- ZnAlMoO$_4$ in Cmcm: ML-B3LYP optical dielectric constant 4.0
- film of hexagonal BeO (10$\bar{1}$0) on rhombohedral Ga$_2$O$_3$ (01$\bar{1}$2): ML-r2SCAN+rVV10 (remark: this method failed a lab check) ideal work of separation (W$_{sep}$) 1.5 J/m^2